Approximate values from a learned model for known or invented materials:

ML-r2SCAN with spin–orbit coupling gives KAlMo2S8 in P-3m1 a spin splitting of the conduction band of 0.0 meV.

ML-r2SCAN+U gives SrBaMn2O6 in Pmc21 a largest spin magnetic moment in an atom-centered sphere of 2.53 Bohr magnetons.

ML-r2SCAN meta-GGA gives Al8Ga12Sn5Rh20 in Cm a real dielectric function ε1(633 nm) of -0.4.

ML-r2SCAN meta-GGA predicts that Mg2Sb in I4/mmm has a Young modulus of 54 GPa.

ML-r2SCAN meta-GGA predicts that Ba6Al4GaAg9Au4 in R3 has an interband part of Im ε(ω) at a photon energy of 1.5 eV of 21.8.

ML-r2SCAN meta-GGA gives TiTaPd in Cmcm a lowest volume plasmon energy Ep of 13.3 eV.

ML-r2SCAN meta-GGA predicts that LiFe2Ni5 in Fmm2 has a volume per atom of 11.0 Å3/atom.

ML-r2SCAN meta-GGA predicts that Co2Ni3Pt in R-3m has an absorption cross section per unit volume of a small sphere in water from 700 to 1350 nm of 3.24 μm²/μm³.

ML-r2SCAN meta-GGA gives Li2InCr2S6 in C2/m an average elastic wave velocity vm of 3.27 km s⁻¹.

ML-GW (G₀W₀@r2SCAN) gives ZnPd3O4 in Fm-3m an estimated direct gap Eg^dir of 1.26 eV.

ML-r2SCAN shifted to the HSE06 gap gives CaAlO(BO3) in Ccc2 a static refractive index n(0) of 1.586.

ML-r2SCAN meta-GGA gives Ca2In2Fe5Pt3 in P4 an rms band velocity at the Fermi level of 3.43 ×10⁵ m/s.

ML-r2SCAN+rVV10 with HSE06 band edges predicts that Tl(0001) [P63/mmc] on a GeO2(100) [P42/mnm] substrate, fit 2 (remark: this method failed a lab check) has a Schottky barrier Φp of 3.89 eV.

ML-r2SCAN+rVV10 gives Os3Bi2 in C2/m a magnitude of the spin polarisation P at the Fermi energy of 3.3 %.

ML-r2SCAN meta-GGA predicts that Y3ScSi2C in Immm has a calculated density of 4.09 g/cc.

ML-r2SCAN meta-GGA gives Pd8SiGe2 in C2/m a reflectance at a wavelength of 633 nm of 55.9 %.